amorphous 53.8Bi$_2$O$_3$–46.2SnO$_2$ (mol%) | ML-r2SCAN+rVV10 (remark: a learned potential made the glass) | density: 7.89 g/cm³
amorphous Ge5Se74Te21 | ML-r2SCAN+rVV10 (remark: a learned potential made the glass) | density: 4.61 g/cm³